Surrogate-model predictions for possibly hypothetical materials

* amorphous tungsten-cobalt-silicon (81 at.% W, 9 at.% Co and 10 at.% Si): ML-r2SCAN meta-GGA (remark: a learned potential made the glass; the modulus is about 15% above a fully relaxed glass's) Young's modulus 224 GPa
* non-crystalline B₂₄.₅Si₁₇.₇O₂₈.₉N₂₈.₉: ML-r2SCAN+rVV10 (remark: a learned potential made the glass) Young's modulus 99 GPa
* amorphous cobalt-iron-boron (69 at.% Co, 22 at.% Fe and 9 at.% B): ML-r2SCAN meta-GGA (remark: a learned potential made the glass; the modulus is about 15% above a fully relaxed glass's) Young's modulus 160 GPa
* amorphous Nb40Ge31Hf24Zr5 oxide: ML-r2SCAN+rVV10 (remark: a learned potential made the glass) Young's modulus 78 GPa
* non-crystalline Si₂₈Ba₁₂.₂B₅O₁₃.₂N₄₁.₇: ML-r2SCAN+rVV10 (remark: a learned potential made the glass) Young's modulus 97 GPa
* non-crystalline arsenic-tellurium-selenium (15 at.% As, 70 at.% Te and 15 at.% Se): ML-r2SCAN+rVV10 (remark: a learned potential made the glass) Young's modulus 18.2 GPa
* non-crystalline In-Sn-Si-O (cation ratio In:Sn:Si = 38:33:29): ML-r2SCAN+rVV10 (remark: a learned potential made the glass) Young's modulus 98 GPa
* non-crystalline Zr₂₃.₇Sr₁₅.₁La₆.₈O₁₇.₄N₃₇: ML-r2SCAN+rVV10 (remark: a learned potential made the glass) Young's modulus 84 GPa
* amorphous Si60Al40 oxynitride with 65% N: ML-r2SCAN+rVV10 (remark: a learned potential made the glass) Young's modulus 202 GPa
* non-crystalline Te₂₀.₇Y₁₀.₈Al₁₀O₃₀.₄N₂₈.₁: ML-r2SCAN+rVV10 (remark: a learned potential made the glass) Young's modulus 75 GPa
* amorphous As64In16Se20: ML-r2SCAN+rVV10 (remark: a learned potential made the glass) Young's modulus 33.4 GPa
* non-crystalline Ca-doped La₂O₃ (14 cation % Ca): ML-r2SCAN+rVV10 (remark: a learned potential made the glass) Young's modulus 73 GPa
* non-crystalline Al-Ti-Hf-Sr-O (cation ratio Al:Ti:Hf:Sr = 67:20:7:6): ML-r2SCAN+rVV10 (remark: a learned potential made the glass) Young's modulus 141 GPa
* amorphous hafnium-niobium-nickel-boron (77 at.% Hf, 9 at.% Nb, 5 at.% Ni and 9 at.% B): ML-r2SCAN meta-GGA (remark: a learned potential made the glass; the modulus is about 15% above a fully relaxed glass's) Young's modulus 95 GPa
* amorphous La55Co37Zr8: ML-r2SCAN meta-GGA (remark: a learned potential made the glass; the modulus is about 15% above a fully relaxed glass's) Young's modulus 33.7 GPa
* amorphous W76Ti11Al13: ML-r2SCAN meta-GGA (remark: a learned potential made the glass; the modulus is about 15% above a fully relaxed glass's) Young's modulus 200 GPa
* non-crystalline Zn-Mg-Ge-Sn-O (cation ratio Zn:Mg:Ge:Sn = 44:25:23:8): ML-r2SCAN+rVV10 (remark: a learned potential made the glass) Young's modulus 99 GPa
* non-crystalline antimony-selenium-sulfur (23 at.% Sb, 60 at.% Se and 17 at.% S): ML-r2SCAN+rVV10 (remark: a learned potential made the glass) Young's modulus 16.8 GPa
* non-crystalline B₁₃.₅Si₁₂.₇Al₉.₇Ca₆.₃O₄₀.₅N₁₇.₃: ML-r2SCAN+rVV10 (remark: a learned potential made the glass) Young's modulus 95 GPa
* non-crystalline Al-Si-B-P-O (cation ratio Al:Si:B:P = 64:15:13:8): ML-r2SCAN+rVV10 (remark: a learned potential made the glass) Young's modulus 106 GPa
* amorphous Ga40Zn33In27 oxide: ML-r2SCAN+rVV10 (remark: a learned potential made the glass) Young's modulus 103 GPa
* amorphous iron-molybdenum-boron (71 at.% Fe, 10 at.% Mo and 19 at.% B): ML-r2SCAN meta-GGA (remark: a learned potential made the glass; the modulus is about 15% above a fully relaxed glass's) Young's modulus 173 GPa
* amorphous iron-tungsten-boron (72 at.% Fe, 15 at.% W and 13 at.% B): ML-r2SCAN meta-GGA (remark: a learned potential made the glass; the modulus is about 15% above a fully relaxed glass's) Young's modulus 170 GPa
* amorphous In45Al28Sn23Zn4 oxide: ML-r2SCAN+rVV10 (remark: a learned potential made the glass) Young's modulus 121 GPa